ML-r2SCAN with HSE06's shift gives amorphous Zr94Pd6 oxide (remark: a learned potential made the glass; this method failed a lab check) an estimated Tauc gap of 4.46 eV.